These calculated values have been blurred a little, so none is exact

formula	system	functional	charge transition level (+3/+2) below the conduction band minimum [eV]
monoclinic HfO2	Al on Hf's site next to interstitial Cu	approximate HSE06	5.88